Estimated by a model fitted to DFT

surrogate HSE06 predicts that Li on the Ge sublattice with an extra Ge atom between lattice sites as its nearest neighbour in quartz-type GeO2 has a binding energy (positive if they attract) (Li_Ge(0) + Ge_i(+2) → Li_Ge–Ge_i(+2)) of 3.86 eV.

surrogate HSE06 gives a Co interstitial beside Sn at an In site in bixbyite In2O3 a pair binding energy at total charge +2 of -0.43 eV.

ML-HSE06 predicts that the first-neighbour pair formed by Sc at a site normally held by Al and the C interstitial in α-Al2O3 has a binding energy (attraction positive) for Sc_Al(0) + C_i(+2) → Sc_Al–C_i(+2) of 0.53 eV.

ML-HSE06 predicts that C at an In site paired with a Cr atom at an interstitial site in zinc-blende InP [F-43m] has a E_B (neutral) of 1.21 eV.

ML-estimated HSE06 gives Al on Si's site next to Cd on Hf's site in hafnon, HfSiO4 a binding energy (attraction positive) for Al_Si(-1) + Cd_Hf(0) → Al_Si–Cd_Hf(-1) of 0.49 eV.

ML-estimated HSE06 gives a Be atom at an interstitial site beside the Si vacancy in α-quartz SiO2 a complex binding energy, v_Si(-4) + Be_i(0) → v_Si–Be_i(-4) of 1.92 eV.

surrogate HSE06 predicts that one Ag atom in place of a host Si atom paired with an extra Cl atom between lattice sites at nearest-neighbour distance in silicon has a binding energy for Ag_Si(-1) + Cl_i(0) → Ag_Si–Cl_i(-1) of 1.45 eV.

surrogate HSE06 gives a complex of an Y atom occupying a B site and a Cl_i interstitial in cubic BN a binding energy when E_F lies at the valence band's top of 0.55 eV.

surrogate HSE06 predicts that the Nb_Zn-C_i complex in zincite (ZnO) has a charge-conserving binding energy for Nb_Zn(+1) + C_i(0) → Nb_Zn–C_i(+1) of 0.72 eV.

estimated HSE06 predicts that the nearest-neighbour pair of the Be-on-Hf substitution and the O_i defect in Hf0.5Zr0.5O2 in hafnia's polar orthorhombic form, with Hf and Zr in alternate (001) planes has a complex binding energy for total charge +1 of 2.05 eV.

ML-HSE06 gives Ga occupying one Al site and the Co interstitial on neighbouring sites in wurtzite AlN a charge-conserving binding energy for Ga_Al(0) + Co_i(0) → Ga_Al–Co_i(0) of 0.16 eV.

surrogate HSE06 gives a complex of As replacing a Ga atom and interstitial N in β-Ga2O3 a binding energy (positive if they attract) (Fermi level at the host's own trapped hole's level) of -1.52 eV.

ML-predicted HSE06 predicts that N on O's site next to Sc on La's site in A-La2O3 has a binding energy, neutral complex from neutral partners of 0.12 eV.

surrogate HSE06 predicts that a Li_i interstitial beside interstitial H in wurtzite GaN [P63mc] has a pair binding energy at total charge 0 of 1.02 eV.

ML-predicted HSE06 predicts that a nearest-neighbor pair of Sb replacing a Si atom and Al replacing a Si atom in orthorhombic Si2N2O has a E_B (neutral) of 4.5 eV.

ML-HSE06 gives the Mg_Ga-O_i complex in zinc-blende GaAs a binding energy (positive if they attract) (between neutral defects) of 0.3 eV.